Surrogate-model predictions

- c-BAs, La–N complex (La_B–N_i): ML-estimated HSE binding energy Eb (positive = bound) for La_B^{0} + N_i^{0} ⇌ (La_B-N_i)^{0} 0.33 eV
- bixbyite In2O3, Hf–W complex (HfIn–WIn): ML-HSE binding energy Eb (positive = bound) for Hf_In^{1+} + W_In^{3+} ⇌ (Hf_In-W_In)^{4+} -0.91 eV